None of the values below was calculated or measured; each is a machine-learned estimate of what the named method would yield. Some random noise has been added.

If you need the binding energy for an interstitial S atom and an extra S atom between lattice sites side by side in Ge (Fd-3m) (remark: all defects neutral), ML-estimated HSE06 gives 0.62 eV.
What does ML-estimated HSE06 give for the neutral binding energy (referenced to the two isolated neutral defects, positive if pairing is favoured) of N at an interstitial site as a nearest neighbour of a single Nb interstitial in Si? about 2.0 eV.
ML-estimated r2SCAN+rVV10 separation energy per unit area (after relaxation, impurity kept on the side that minimizes the energy) for an overlayer of Sb(0001) on NiGe(011) (MnP structure) with Cr at 12.6 atoms per nm² at the buried interface (remark: this method has passed no lab check, and failed one on pairs that react): 1.92 J/m2.
The ML-estimated r2SCAN result for the film-substrate work of separation (including relaxation, with the impurity remaining on the surface where it is more stable) of MgO(001) (rock salt structure) covered first with N impurities at 6.1e14 cm⁻² and then with Cu3Au(111) (remark: not checked against measurements) is about 0.3 J/m².
Next is the RuAl(110)/SrHfO3(001) (orthorhombic perovskite structure) interface with 7.4 S atoms per square nanometre (remark: this method failed a lab check: a work of adhesion's change between two substrates), where ML-estimated r2SCAN+rVV10 puts the film-substrate work of separation (including relaxation, with the impurity remaining on the surface where it is more stable) at about 0.6 J/m2.
Note on O at an interstitial site at the interface between amorphous Al0.6Ti0.4O1.7 and Si(001) (remark: an idealized interface; a learned potential made the glass): solute segregation energy (energy with the dopant at its preferred interface site less that with it in the semiconductor) with ML-estimated r2SCAN is -1.3 eV.
The ML-estimated HSE06 number for the defect-defect binding energy of In2O3 with the Al_In substitutional defect sitting right next to Au at an interstitial site (remark: all defects neutral) is 0.7 eV.
For Ni at an interstitial site at the Si(001) face beneath a layer of Pt3Sn (remark: an idealized interface), the interfacial segregation energy expected from ML-estimated r2SCAN is -1.9 eV.
For a film of Ru(0001) on MoO2(-101) (tugarinovite structure) with 9.9 atoms of C per square nanometre at the interface (remark: this method has passed no lab check, and failed one on pairs that react), we find the ML-estimated r2SCAN+rVV10 work of separation to be 2.69 J/m².
When the B_i defect at the HfGe (FeB type)/Si(110) interface (remark: an idealized interface) is treated with ML-estimated r2SCAN, the segregation energy (minimum dopant energy over interface sites minus its energy within the semiconductor) is about -3.4 eV.
Note that the ML-estimated HSE06 defect-defect binding energy for one Te atom in place of a host P atom with Ba occupying one In site as its nearest neighbour in InP (remark: all defects neutral) is about 1.2 eV.
At the ML-estimated HSE06 level, the interstitial binding energy (relative to the existing neutral cluster and a distant neutral interstitial, positive if bound) for interstitial Sc bound to the dopant-decorated vacancy SbV in silicon is 3.36 eV.
For one Sc atom in an interstitial position located at the Ge(001)/La3Se4 boundary (remark: an idealized interface), ML-estimated r2SCAN gives the dopant segregation energy (best interface site relative to the semiconductor interior, negative if the interface is preferred) as -1.3 eV.
System: Ti at an interstitial site added to the vacancy-centred C4V cluster in Si (Fd-3m); functional: ML-estimated HSE06; interstitial trapping energy (energy before capture minus energy after, neutral charge states throughout): about 3.91 eV.
The table lists the ML-estimated r2SCAN segregation energy per atom (most stable interface position minus a position inside the semiconductor) for an extra Fe atom between lattice sites at the interface of CaAl2 (relaxed from COD 1010450) on Si(111) (remark: an idealized interface) as -2.03 eV.
Applied to a vacant W site in WSe2 (P63/mmc) after capturing the Pd interstitial, ML-estimated HSE06 gives the binding energy (cost of moving the two defects far apart, all species neutral) as 2.5 eV.
The binding energy (drop in energy from two distant neutral defects to one neutral pair) that ML-estimated HSE06 assigns to substitutional Sc on the Si site next to the Ru_Si substitutional defect in SiGe (F-43m) is 0.32 eV.
The ML-estimated HSE06 number for the interstitial trapping energy (energy before capture minus energy after, neutral charge states throughout) of a single S interstitial attached to the vacancy-dopant cluster BeV in germanium is 4.5 eV.
